Surrogate-model predictions

* P42/mnm TaO2(110) on Pm-3m Ti3AlN(110): ML-r2SCAN+rVV10 work of separation 3.49 J m-2